Estimates only: a machine-learned model predicted what each named method would give, and no value below is a calculation or measurement. Some random noise has been added.

For the nearest-neighbour pair of one Co atom in place of a host Ti atom and interstitial Fe in rutile TiO2, we find the ML-estimated HSE06 binding energy (cost of moving the two defects far apart, all species neutral) to be 3.34 eV.
Density functional theory with ML-estimated HSE06 puts the defect binding energy (pair and separate parts all uncharged, positive means bound) for one Al atom in an interstitial position paired with Mn occupying one Hf site at nearest-neighbour distance in HfSiO4 (I41/amd) at 7.47 eV.
The neutral complex binding energy that ML-estimated HSE06 assigns to a defect pair in SiGe (F-43m) with interstitial Ta next to Ru on the Ge sublattice is about 1.7 eV.
ML-estimated r2SCAN minimum segregation energy (interface minus semiconductor interior, at the most favourable site) for the Ca/Si(001) heterointerface hosting N at a site normally held by Si (remark: an idealized interface): -3.17 eV.
For the Cr(110)/β-silicon nitride-type Si3N4(10-10) interface after the addition of 13.6 atoms of Zr per square nanometre (remark: this method failed its lab check), we find the ML-estimated r2SCAN+rVV10 relaxed separation energy per unit area to be 3.2 J/m2.
For reference, the ML-estimated HSE06 neutral-state binding energy for an interstitial F atom and one Na atom in an interstitial position side by side in orthorhombic Si2N2O is 5.02 eV.
The short answer is that the ML-estimated HSE06 neutral-state binding energy for one Fe atom in an interstitial position captured by a single vacancy in Ge is 3.2 eV.
When TiO2(101) (rutile structure) covered first with S at a dose of 9.3e14 cm^-2 and then with Ni(111) (remark: not checked against measurements) is treated with ML-estimated r2SCAN, the work of adhesion (energy per area to part the interface into relaxed surfaces, leaving the impurity where the energy is lower) is 0.0 J/m².
Q: What is the ML-estimated HSE06 complex binding energy (sum of the two neutral formation energies minus that of the neutral pair) for the first-neighbour pair formed by Pt on the Ge sublattice and a substitutional Si atom in germanium? A: 0.4 eV.
What does ML-estimated HSE06 give for the binding energy (energy released when two neutral defects form a neutral pair) of the Bi_Mo substitutional defect adjacent to the Mo monovacancy in MoS2 (P63/mmc)? 1.1 eV.
The ML-estimated HSE06 data give the pairwise binding energy for the first-neighbour pair formed by an interstitial Hf atom and one W atom in an interstitial position in silicon (remark: all defects neutral) as 1.10 eV.
This section concerns Ca5Ge3 (relaxed from COD 1525750) on Si(110) with the C-on-Si substitution at the interface (remark: an idealized interface), whose interface segregation energy (lowest-energy interface site minus semiconductor bulk site) in ML-estimated r2SCAN is about -0.2 eV.
Estimated interfacial work of separation (both surfaces relaxed, impurity retained by the one that binds it more strongly) for an overlayer of Bi(0001) on ZnO(10-10) (wurtzite structure) with 1.4e15 atoms/cm² of N at the buried interface (remark: not checked against measurements) (ML-estimated r2SCAN): 0.2 J/m².
